# Predictions of a model fitted to DFT for known or invented materials (not calculations)

According to ML-r2SCAN, Ca2MgH6 (P-3m1, No. 164) has a valence-band hole effective mass of 0.5 m_0.
At the ML-r²SCAN+rVV10 level, the Sc3Se3S (010) surface (Cm, No. 8) shows a work function of 3.9 eV.
At the ML-HSE06 level, a S vacancy in Na2MoS4 (P-42m, No. 111) (remark: further charges may be stable) shows a (+/0) level relative to the valence band maximum of 1.2 eV.
According to ML-r2SCAN, Li2MgSiS4 (Pmn21, No. 31) has a ΔE_f of -1.3 eV/atom.
According to ML-r²SCAN+rVV10, the Pt3Sn(111)/monolayer MoSi2N4 junction has a work of adhesion W_adh for rigid separation of 0.5 J m-2.
At the ML-HSE06 level, SrHf6Te4C5 (C2/c, No. 15) shows an estimated band gap E_g of 0.0 eV.
According to ML-r²SCAN+U, In3GeRu3WO14 (R3m, No. 160) has a shear modulus G of 91 GPa.
According to ML-r²SCAN+rVV10, amorphous Si74Mg17B9 oxynitride with 62% N (remark: a learned potential made the glass) has a material density of 2.8 g/cm^3.
At the ML-r2SCAN level, an amorphous SiO2/HfO2 stack with an oxide layer whose cations are 75% cesium and 25% tantalum (remark: a learned potential made the glass; this method failed a lab check; the HfO2 is largely crystalline) shows a threshold voltage shift of -1.68 V.
According to ML-r2SCAN, As/Cu site exchange in famatinite-type Cu3AsSe4 (charge: 0) has an antisite pair formation energy (nearby sites) of 1.3 eV.
At the ML-r2SCAN level, a-In0.58Hf0.27Zr0.15O1.71 (remark: a learned potential made the glass) shows a static dielectric constant of 18.
At the ML-r2SCAN level, SrLaPSe (P4/mmm, No. 123) shows an estimated band gap E_g of 0.5 eV.
According to ML-r²SCAN+rVV10, C14H10FNO2 (P-1, No. 2) has a valence-band hole effective mass of 9 m_0.
According to an ML model of the study of adsorption in HSE06 (starting from r²SCAN's structures), the YZn3Ir2 (110) surface (Cmmm, No. 65) has an E_ads(H) from HSE06 of -0.8 eV.
At the ML-r2SCAN level, Mn6In2Ge (P4/mmm, No. 123) shows a shear modulus G of 43 GPa.
According to ML-r2SCAN, BaPt2Cu4 (Pm-3m) has a plasma energy of 3.9 eV.
According to ML-HSE06, amorphous S67La33 oxynitride with 33% N (remark: a learned potential made the glass) has an estimated bandgap energy with band tails included of 4.1 eV.
At the ML-r²SCAN+U level, the Mn12P3O20F7 (010) surface (Pccm, No. 49) (from the bulk band edges) shows an ionization energy of 5.5 eV.
According to ML-r2SCAN, a-Al0.56Ta0.23Si0.13Sr0.08O1.755 (remark: a learned potential made the glass) has an estimated bandgap energy with band tails included of 4.0 eV.
According to ML-r2SCAN, an isolated Ge impurity in W (tungsten) has an enthalpy of solution from the pure element of 1.2 eV.
According to ML-r²SCAN+rVV10 with HSE06 band edges, the Ir(001)–SiC(11−20) (4H type) interface has an n-SBH of 1.8 eV.
According to ML-HSE06, PbGa4Te7 (Pmn21, No. 31) has an estimated band gap E_g of 1.6 eV.
At the ML-r2SCAN level, Cu2SeS3 (P212121, No. 19) shows a bulk elastic modulus of 63 GPa.
At the ML-r²SCANh level, ScRe3O12 (R3m, No. 160) shows an estimated band gap E_g of 4.9 eV.